Machine-learning estimates, not calculations

silicon, Pd_Si substitution next to a Mn atom at an interstitial site by estimated HSE06 -> binding energy in the neutral charge state 1.56 eV
α-Al2O3, +1 state of interstitially diffusing P by ML-r2SCAN -> hopping barrier for long-range diffusion 1.92 eV
4H-carborundum, vanadium interstitial paired with an Al-on-C substitution by ML-estimated HSE (remark: shallow levels aren't counted) -> ε(+3/+2) − E_v 0.15 eV
HfO2, substitutional Se on the O sublattice diffusing with a O vacancy in charge state 0, polar orthorhombic by ML-predicted HSE06 -> diffusion barrier 3.07 eV